Values estimated by a neural network for known or invented materials (not first-principles results):

| crystal | space group | case | method | remark | result |
|---|---|---|---|---|---|
| LaPd2Ge2 | P4/nmm | (102) surface | ML-DFT (r2SCAN) | - | γ_surf 1.16 J/m² |
| Fr₂AgSbCl₆(100) surface | Fm3̄m, #225 | from the bulk band edges | ML-r2SCAN+rVV10 | - | ionisation energy 4.31 eV |
| AgBSeS | Cc, #9 | - | ML-r2SCAN+rVV10 | - | αV/3 at 300 K 8.5 ppm/K |
| Sr₃Ga₆Si₂Ge₄ | C2/m, #12 | - | ML-DFT (r2SCAN) | - | αV/3 at 300 K 13.4 ppm/K |
| Fe₃Ni₄Rh(111) surface | Pmma, #51 | - | ML-DFT (r2SCAN) | - | work function 4.50 eV |
| Pt₃Sn(111)/TiC(001) stack | - | - | ML-r2SCAN+rVV10 | this method failed a lab check | work of separation (WoS) 2.49 J/m² |
| amorphous Al0.5Ga0.5O0.33P0.78 on Si | - | - | ML-r2SCAN with hybrid band edges | a learned potential made the glass; this method failed a lab check | electron injection barrier 1.01 eV |
| (Ho,Pr)Ox-inserted amorphous SiO₂/HfO₂ (inserted cations: 50% Ho, 50% Pr) | - | - | ML-DFT (r2SCAN) | a learned potential made the glass; this method failed a lab check; the HfO2 is largely crystalline | shift in threshold voltage -0.489 V |
| junction between Ga₀.₁₈₇₅In₀.₈₁₂₅P and Al₀.₃₁₂₅Ga₀.₆₈₇₅As₀.₃₇₅Sb₀.₆₂₅ on a (001) GaAs₀.₇₅P₀.₂₅ substrate | - | - | ML-HSE06 with spin–orbit coupling | this method failed a lab check | conduction-band offset (Al₀.₃₁₂₅Ga₀.₆₈₇₅As₀.₃₇₅Sb₀.₆₂₅ minus In₀.₈₁₂₅Ga₀.₁₈₇₅P) 0.24 eV |
| SnMoO₄ | Pnma, #62 | - | ML-DFT (r2SCAN) | without LO-TO splitting | ω_max(Γ) 954 cm^-1 |
| two-layer LiNH₃Cl | - | - | ML-r2SCAN+rVV10 | this method failed a lab check | interlayer separation energy 0.358 J/m² |
| R-3m AgScO2(01-12) on P2/c InNbO4(010) | - | - | ML-r2SCAN+rVV10 with HSE06 band edges | - | valence-band offset (AgScO₂ minus InNbO₄) 1.40 eV |
| Ag₂MgGeSe₄ | Pc, #7 | silver vacancy migration, ion charge: 1, path: the easiest | ML-HSE06 on a learned potential's paths | - | migration barrier Em 0.51 eV |
| Ge(110) contacted by LaPd₃ | - | - | ML-r2SCAN with HSE06 band edges | this method failed a lab check | electron Schottky barrier 0.60 eV |
| ZrO₂Cl | C2/c, #15 | - | ML-r2SCAN+U | without LO-TO splitting | ω_max(Γ) 905 cm^-1 |
| CaRhF₆ | R3̄, #148 | - | ML-DFT (r2SCAN) | without LO-TO splitting | ω_max(Γ) 615 cm^-1 |
| MgAl₄S₇ | Pmn2₁, #31 | - | ML-hybrid DFT (HSE06) | - | predicted bandgap energy 4.39 eV |
| HoMgZrSi₂Ni₃ | I4/mmm, #139 | - | ML-DFT (r2SCAN) | 4f levels left out | predicted bandgap energy 0.00 eV |
| amorphous IGTO (In:Sn:Ga = 77:16:7) | - | - | ML-DFT (r2SCAN) | a learned potential made the glass | zero-frequency dielectric constant 15.8 |
| Pt₃Sn(111)/PbWO₄(001) stack | - | - | ML-r2SCAN+rVV10 | this method failed a lab check | work of separation (WoS) 0.63 J/m² |
| NdTaO₄ | I222, #23 | - | ML-DFT (r2SCAN) | - | hole mass 2.62 mₑ |
| HfGaCu₅Pt₆ | Pmma, #51 | - | ML-DFT (r2SCAN) | - | unscreened plasma frequency 4.36 eV |
| Sb(011̄2)/1L GeSe contact | - | - | ML-r2SCAN+rVV10 | - | unrelaxed work of adhesion 0.43 J/m² |
| SrNiO₂ | Cmcm, #63 | Sr_Ni, in the growth that favours it most | ML-r2SCAN with HSE06 band edges | further charges may be stable | defect formation energy E^f for a mid-gap Fermi level 2.70 eV |